# Surrogate-model predictions for real and hypothetical materials (not simulated directly)

ML-r2SCAN+rVV10 run on Sn₂NiTe₃ (space group #143) finished: hydrostatic bulk modulus = 33 GPa
ML-r2SCAN+rVV10 run on Hf₆SiAs₂Te₃ (space group #2) finished: hydrostatic bulk modulus = 96 GPa
ML-r2SCAN+U run on MoFrF₅ (space group #15) finished: hydrostatic bulk modulus = 24 GPa
ML-r2SCAN+rVV10 run on Ge₃PTe₂ (space group #229) finished: hydrostatic bulk modulus = 66 GPa
ML-r2SCAN run on Sr2Fe2B2C (space group C2/m) finished: hydrostatic bulk modulus = 62 GPa
ML-r2SCAN+U run on SiAlO₃ (space group #2) finished: hydrostatic bulk modulus = 153 GPa
ML-r2SCAN run on Pd₂Ti₄P₃ (space group #38) finished: hydrostatic bulk modulus = 170 GPa
ML-r2SCAN run on GaRu₄ZrIr₂ (space group #123) finished: hydrostatic bulk modulus = 267 GPa